Estimates for ideal, clean interfaces

surrogate r2SCAN+rVV10 gives tetragonal MoSi₂(001) deposited on monoclinic Nb₆C₅(111̄) a W_sep of 3.25 J m-2.
surrogate r2SCAN+rVV10 predicts that cubic RuAl(111) deposited on orthorhombic HfSi₂(001) has a W_sep of 4.88 J m-2.
surrogate r2SCAN+rVV10 gives Fm-3m PtSn2(110) on Pm-3m FeCo(110) a W_sep of 2.88 J m-2.
surrogate r2SCAN+rVV10 gives tetragonal Nb₃B₂(100) deposited on rhombohedral KPrO₂(0001) (remark: this method failed a lab check: work of separation) a W_sep of 0.54 J m-2.
surrogate r2SCAN+rVV10 gives cubic YH₂(110) deposited on cubic LaRh₂(100) a W_sep of 2.65 J m-2.
surrogate r2SCAN+rVV10 gives monoclinic Pt₅Se₄(001) deposited on cubic TmMg(110) a W_sep of 3.16 J m-2.
surrogate r2SCAN+rVV10 predicts that Fm-3m Co2MnSi(111) on I41md NbP(001) has a W_sep of 4.76 J m-2.
surrogate r2SCAN+rVV10 gives Im-3m Fe(110) on I4/mcm Mo2B(001) a W_sep of 5.16 J m-2.
surrogate r2SCAN+rVV10 predicts that cubic NbC(100) deposited on cubic Cu₃VS₄(110) (remark: this method failed a lab check: work of separation) has a W_sep of 1.09 J m-2.
surrogate r2SCAN+rVV10 gives D03 Fe₃Al(110) deposited on cubic Pd₃Sn(100) a W_sep of 3.99 J m-2.
surrogate r2SCAN+rVV10 predicts that cubic Ca(111) deposited on hexagonal V₂AlC(101̄0) has a W_sep of 1.77 J m-2.
surrogate r2SCAN+rVV10 gives the Mo(110)/SrF₂(111) interface (remark: this method failed a lab check: a work of adhesion's change between two substrates) a W_sep of 0.58 J m-2.